A fitted model's guesses for known or invented materials

double perovskite Ca₂GaTaO₆ | ML-r2SCAN | high-frequency dielectric constant ε_∞: 4.19
glassy aluminum-silicon-selenium-sulfur (36 at.% Al, 26 at.% Si, 31 at.% Se and 7 at.% S) | ML-r²SCAN+rVV10 (remark: a learned potential made the glass) | ρ: 3.39 g cm⁻³
amorphous Nb41Al30La20Sb9 oxide | ML-HSE06 (remark: a learned potential made the glass) | estimated bandgap energy with band tails included: 4.58 eV
Sc8Ge3PS4 (R-3m) | ML-r2SCAN | estimated band gap: 0.00 eV
Ir (Pm3̄n), dilute-limit Rh incorporation | ML-r2SCAN | impurity solution energy relative to its pure element: -0.12 eV
Ga₃Pt/a-HfSiO₄ interface | ML-r2SCAN (remark: a learned potential made the glass; this method failed a lab check) | effective metal work function: 4.23 eV
Ba₄Ti₃O₁₀ (Fmm2), interstitial selenium | an ML model of the study of a defect (r²SCAN, against HSE06's band edges) (remark: further charges may be stable) | defect formation energy at mid-gap under the most favorable growth conditions: 4.62 eV
Fe(110) in contact with LaGaO₃(100) | ML-r²SCAN+rVV10 with HSE06 band edges | n-type Schottky barrier height: 1.72 eV
K2Zn3Se4 (Fddd) | ML-r2SCAN | m_e*: 0.220 m_0
Fe(110) on LiTaO3(11−20) (lithium niobate structure) | ML-r²SCAN+rVV10 (remark: this method failed a lab check) | ideal work of separation: 1.90 J m-2
Ta(110) in contact with Si₂N₂O(010) | ML-r²SCAN+rVV10 with HSE06 band edges | n-type Schottky barrier height: 3.69 eV
Na₃₁GdPO₈Cl₁₅ (P4mm) | ML-r2SCAN | estimated band gap: 1.57 eV
C2/m CuAl(001) on top of R3̄m Sb₂Te₃(0001), lattice match 2 | ML-r²SCAN+rVV10 with HSE06 band edges (remark: this method failed a lab check) | n-type Schottky barrier height: -0.23 eV
Fd3̄m SrPd₂(100)/I4/mcm CoSn₂(110) stack | ML-r²SCAN+rVV10 (remark: this method failed a lab check) | ideal work of separation: 2.32 J m-2
ZrTaVIr (P4mm) | ML-r2SCAN | estimated band gap: 0.00 eV
film of R3̄c AlF₃(011̄2) on F4̄3m GaP(100) | ML-r²SCAN+rVV10 with HSE06 band edges | valence band offset (AlF₃ relative to GaP): -6.99 eV
glassy Al-Ti-O (cation ratio Al:Ti = 65:35) | ML-r2SCAN (remark: a learned potential made the glass) | static relative permittivity ε_r: 14.3
Pt₂ZrO₆ (P321), (0001) surface plane | ML-r²SCAN+U | specific surface energy: 1.53 J m-2
Sc₄NiC₂Bi (P6̄m2) | ML-r2SCAN | shear modulus: 52 GPa
Cu7MgGe8S24 (P2/m) | ML-r2SCAN | shear modulus: 14.8 GPa
Ti₄Ru₅Sn (P4/mmm) | ML-r2SCAN | estimated band gap: 0.00 eV
B solute in W at 900 K | ML-r2SCAN | grain boundary segregation free energy: -3.38 eV
Au₃Sn₂Sb₂ (C2/m) | ML-HSE06 | estimated band gap: 0.00 eV